Estimates, from a fitted model

For each compound: ML-estimated dielectric constant; ML-estimated Debye temperature [K]; ML-estimated atomic volume Ω [Å³/atom]; ML-estimated formation enthalpy per atom [eV/atom]
Sr<sub>3</sub>CO<sub>5</sub> = 12 360 14.5 -2.85
CdPb<sub>2</sub>Si<sub>2</sub>O<sub>7</sub> = 17 320 14.5 -2.20
K<sub>3</sub>Er<sub>2</sub>Ge<sub>8</sub>Bi<sub>3</sub>O<sub>25</sub> = 12 330 15.4 -2.07
orthorhombic RuCO<sub>3</sub> (Pnma) = 7.7 500 9.8 -1.14
Zr<sub>2</sub>S<sub>0.7</sub>Se<sub>0.3</sub>N<sub>2</sub> = 22 490 14.7 -1.93
cubic Sn<sub>0.3</sub>Pb<sub>0.7</sub>S (Fm-3m) = 240 200 26 -0.49
La2Yb2Bi2CO11 = 24 330 14.1 -2.80
YMg<sub>4</sub>B<sub>3</sub>O<sub>10</sub> = 9 660 10.2 -3.12